Provenance: each value below was estimated by a machine-learned model emulating the named method, and none was calculated or measured. Some random noise has been added.

Evaluating the defect-pair binding energy for Sr substituting for Mo immediately neighbouring an extra Li atom on the monolayer in monolayer MoS2 (remark: all defects neutral) with ML-estimated HSE06 gives 2.3 eV.
The table lists the ML-estimated HSE06 neutral binding energy (referenced to the two isolated neutral defects, positive if pairing is favoured) for Ge substituting for Ga and Se occupying one Sb site on neighbouring sites in zinc-blende GaSb as 0.11 eV.
In the case of substitutional Sb on the As site and an empty Ga lattice site side by side in InGaAs2, the defect-pair binding energy (all species neutral, positive for attraction) from ML-estimated HSE06 is about 0.8 eV.
This section concerns a complex of Si on the N sublattice and Bi substituting for B at nearest-neighbour separation in cubic BN, whose neutral-state binding energy in ML-estimated HSE06 is 4.70 eV.
Turning to interstitial Co next to the Pt_i defect in GeO2 (P3121) (remark: all defects neutral), the ML-estimated HSE06 pair binding energy amounts to 2.1 eV.
The ML-estimated HSE06 prediction for the pair dissociation energy (energy needed to split the neutral pair into isolated neutral defects) of a defect pair in monolayer MoS2 with an added Fe atom on top of the layer next to substitutional Ga on the Mo site is about 3.5 eV.
For the binding energy (separated minus paired, all defects neutral) of a defect pair in α-quartz SiO2 with the Ca_Si substitutional defect next to an interstitial Pt atom, ML-estimated HSE06 yields 7.15 eV.
Result for the nearest-neighbour pair of W substituting for Sn and substitutional Al on the Sn site in SnO, ML-estimated HSE06 level, neutral complex binding energy: 0.0 eV.
According to ML-estimated HSE06, the defect binding energy (pair and separate parts all uncharged, positive means bound) for a complex of a single Ce vacancy and a single Ga atom replacing Ce at nearest-neighbour separation in fluorite CeO2 equals -0.3 eV.
In this work, the pair binding energy (energy of the isolated neutral defects minus that of the neutral pair) for a defect pair in BN (P63/mmc) with interstitial Fe next to Cu at a site normally held by B at the ML-estimated HSE06 level is about 5.6 eV.
Estimated defect-pair binding energy (all species neutral, positive for attraction) for one P atom in place of a host Si atom in the first coordination shell of Cl on the C sublattice in 4H-SiC (ML-estimated HSE06): 1.7 eV.
Within ML-estimated HSE06, the binding energy (separated minus paired, all defects neutral) for an interstitial Cl atom next to Co at a site normally held by B in zinc-blende BAs comes to 2.1 eV.
We report the ML-estimated HSE06 pair stabilization energy (energy saved by combining two neutral defects into a neutral complex) for InP containing Si at a site normally held by P and Au occupying one In site as nearest neighbours as 0.6 eV.
When the nearest-neighbour configuration of the Au_Zr substitutional defect and a single Si vacancy in zircon, ZrSiO4 is treated with ML-estimated HSE06, the binding energy (separated minus paired, all defects neutral) is about 2.35 eV.
